ML estimates for materials that may not exist (not calculations)

Q: What does ML-r2SCAN+rVV10 with HSE06 band edges give for the face-centered cubic Pt (110)/tetragonal NiSi3P4 (100) interface (remark: this method failed a lab check)?
A: The electron barrier is 0.57 eV.